ML estimates (not calculations)

When NaNdSiSn₂O₈ (C2/c) is calculated with ML-r²SCAN+rVV10, without spin-orbit coupling, averaged at 300 K, over all directions, the average effective mass of holes is 6.6 m₀.

When amorphous Co74Ga21B5 is calculated with ML-r2SCAN meta-GGA (remark: a learned potential made the glass), the ρ is 8.58 g/cm³.

We ran ML-r2SCAN meta-GGA on NaCuPaSe3 (Cmcm) and found that its conduction-band effective mass is 6.6 m₀.

When the (1 5 1) face of CsHgS (Cmmm) is calculated with ML-r²SCAN+rVV10, the IP is 3.97 eV.

We ran ML-r²SCAN+rVV10 with HSE06 band edges on cubic Au (100)/tetragonal Pb₂ZrTiO₆ (100) [perovskite (110)], coincidence cell 4 (remark: this method failed a lab check) and found that its Schottky barrier to the conduction band is 1.36 eV.

When the (001) surface of KCuPtZnAs (Imm2) is calculated with ML-RPBE, the Ead of H using RPBE is 0.28 eV.

When ScAu₂Zn₃ (P2₁/c) is calculated with ML-r2SCAN meta-GGA, the shear elastic modulus is 35.0 GPa.

We ran ML-r²SCAN+U on Sr2LaMnCo4O13 (Pna21) and found that its hole effective mass is 4.4 m₀.